# Values estimated by a neural network for real and hypothetical materials (not simulated directly)

amorphous In42Ga30Al28 oxide | ML-r2SCAN+rVV10 (remark: a learned potential made the glass) | volumetric mass density: 5.45 g cm⁻³
C₁₂H₂₂Co₅Se₁₄ [P1̄, #2] | ML-r2SCAN+rVV10 | mh*: 9.2 m0
Ba₀.₅Sr₀.₅Sn₀.₅Ti₀.₅O₃/SrHf₀.₇₅Sn₀.₂₅O₃ heterojunction on a (001) SrHf₀.₂₅Ti₀.₇₅O₃ substrate | an ML model of a dielectric-dependent hybrid + spin-orbit coupling (remark: this method failed a lab check) | VBO (first layer relative to the second layer): 0.24 eV
SrPuN₂ [R3̄m, #166], N vacancy hopping, ion charge: -3, path: the easiest | ML-r2SCAN on a learned potential's paths | activation energy for migration: 1.66 eV
amorphous Si₃₁.₇Mg₃.₉O₅₈.₆N₅.₈ | an ML model of a learned potential | volumetric mass density: 2.35 g cm⁻³
Ti(112̄0)/ML MoSe₂ contact | ML-r2SCAN+rVV10 | unrelaxed work of separation W_sep: 3.27 J/m^2
Hf₃Rh₅/Cd₂SeTe(001) interface | ML-r2SCAN with HSE06 band edges (remark: this method failed a lab check) | barrier height ΦBn: 0.03 eV
Sm₂Co₃In [P4₁, #76] | ML-r2SCAN meta-GGA | incompressibility: 82 GPa
Cs₂Ni₅AlAs₂ [I4/mmm, #139] | ML-r2SCAN meta-GGA | E_form: -0.32 eV/atom
HgCdS (Hg content 50%)/In₀.₃₁₂₅Al₀.₆₈₇₅As₀.₈₇₅Sb₀.₁₂₅ heterojunction on a (001) Hg₀.₅Cd₀.₅S substrate | ML-HSE06 + spin-orbit coupling (remark: this method failed a lab check) | CBO (second layer relative to the first layer): 1.21 eV
(101̄1) Mn₂TiO₆ surface [P3̄1m, #162] | ML-r2SCAN meta-GGA | IP: 7.16 eV
ordered Ga₀.₇₅Al₀.₂₅P [I4̄2m, #121], P-site O (O_P), optimal growth conditions for forming the defect | ML-r2SCAN with HSE06 band edges (remark: further charges may be stable) | defect formation energy with EF halfway between the VBM and CBM: 3.20 eV
RuIrZn₂ [Cmc2₁, #36] | ML-r2SCAN meta-GGA | ħω_p: 4.21 eV
HfMo₂/O-terminated diamond(100) interface | ML-r2SCAN with HSE06 band edges (remark: this method failed a lab check) | barrier height ΦBn: 3.26 eV
Tc₃Pb/amorphous ZrO₂ | ML-r2SCAN meta-GGA (remark: a learned potential made the glass) | unrelaxed work of separation: 0.45 J/m^2
monolayer MoSSe (S side down) on Ti(11-20) | ML-r2SCAN+rVV10 with HSE06 band edges (remark: this method failed a lab check) | barrier height ΦBn: 1.09 eV
InAlAs (In content 43.75%)/MgSSe (Se content 68.75%) heterojunction on a (001) InP substrate | ML-HSE06 + spin-orbit coupling (remark: this method failed a lab check) | VBO (first layer relative to the second layer): 1.73 eV
amorphous Ta-Nb-Sr-O (cation ratio Ta:Nb:Sr = 56:30:14) | ML-r2SCAN+rVV10 (remark: a learned potential made the glass) | Young's modulus E: 76 GPa
amorphous tungsten-arsenic-sulfur (4 at.% W, 20 at.% As and 76 at.% S) | ML-r2SCAN+rVV10 (remark: a learned potential made the glass) | Young's modulus E: 12.1 GPa
Li₅La₄Si₄O₁₆F [I4̄, #82], missing F atom (v_F) | ML-r2SCAN with HSE06 band edges (remark: further charges may be stable) | trap level Et − Ev (−/0): 5.93 eV
InAlP (In content 68.75%)/SiGe (Ge content 90.625%) heterojunction on a (001) Al₀.₁₂₅Ga₀.₈₇₅As substrate | ML-HSE06 + spin-orbit coupling (remark: this method failed a lab check) | CBO (second layer relative to the first layer): -0.27 eV
F-43m GaAs(110) on Fm-3m HgPo(110) | ML-r2SCAN+rVV10 (remark: this method failed a lab check) | interfacial work of separation: 0.76 J/m^2
CaAl₂O₄ (calcium monoaluminate) [Fd3̄m, #227] | ML-r2SCAN meta-GGA | isotopically pure average lattice thermal conductivity at 300 K (r2SCAN, BTE): 8.1 W m⁻¹ K⁻¹
Ga₅S₄ [I4/m, #87] | ML-r2SCAN meta-GGA | estimated Eg: 0.00 eV